ordered CdSe0.875S0.125 (F-43m) was studied in ML-r2SCAN+rVV10, where its CBM effective mass equals 0.108 m₀. Bi2Sn2S5 (Pnma) was studied in ML-r2SCAN+rVV10, where its CBM effective mass equals 0.41 m₀. Ag2AlBO4 (P42/nnm) was studied in ML-r2SCAN meta-GGA, where its CBM effective mass equals 0.46 m₀. Within ML-r2SCAN meta-GGA, CuTiTaO5 (P21/c) is found to have a CBM effective mass of 2.8 m₀. Sr2CuCrO3Se (P4/nmm) was studied in ML-r2SCAN meta-GGA, where its CBM effective mass equals 3.3 m₀. Within ML-r2SCAN+U, Li2Nb8Ga2Co4SiO24 (C2/c) is found to have a CBM effective mass of 5.6 m₀. Within ML-r2SCAN+rVV10, Rb2PbTh2Te6 (C2/m) is found to have a CBM effective mass of 1.22 m₀. Within ML-r2SCAN+rVV10, C16H12CdCl2N4O2 (C2/c) is found to have a CBM effective mass of 6.7 m₀. Li2CrSe4 (P-42m) was studied in ML-r2SCAN+rVV10, where its CBM effective mass equals 1.58 m₀. Within ML-r2SCAN+rVV10, Ga3Cl7 (Pna21) is found to have a CBM effective mass of 2.50 m₀. Ge3WN4 (P63) was studied in ML-r2SCAN meta-GGA, where its CBM effective mass equals 0.67 m₀. Within ML-r2SCAN+U, SrNi2Ta2O8 (R-3) is found to have a CBM effective mass of 6.3 m₀. Within ML-r2SCAN meta-GGA, KInAs2O7 (P-1) is found to have a CBM effective mass of 0.44 m₀. LaSnF5 (C2/c) was studied in ML-r2SCAN meta-GGA, where its CBM effective mass equals 1.63 m₀. Within ML-r2SCAN meta-GGA, TiTaVIr3Ge2Bi (Cm) is found to have a CBM effective mass of 0.60 m₀. Within ML-r2SCAN meta-GGA, Ga6As4O15 (P-1) is found to have a CBM effective mass of 1.23 m₀. Within ML-r2SCAN+U, LaPO4 (Amm2) is found to have a CBM effective mass of 10.5 m₀. Within ML-r2SCAN meta-GGA, LaYCrO6 (P21/c) is found to have a CBM effective mass of 11.3 m₀. CsRh3O(PO4)(P2O7)2 (Cm) was studied in ML-r2SCAN+U, where its CBM effective mass equals 7.4 m₀. bromide of Millon's base (Hg2NBr) was studied in ML-r2SCAN+rVV10, where its CBM effective mass equals 0.259 m₀. Within ML-r2SCAN meta-GGA, In2Si15Sn3Ge10 (P-3m1) is found to have a CBM effective mass of 0.276 m₀. Within ML-r2SCAN meta-GGA, SrAl2SiO6 (C2/c) is found to have a CBM effective mass of 0.47 m₀. K3Li3In3Sb2Cl21 (P21) was studied in ML-r2SCAN+rVV10, where its CBM effective mass equals 3.5 m₀. SrCa7Mn6Sc2O20 (P1) was studied in ML-r2SCAN+U, where its CBM effective mass equals 1.42 m₀.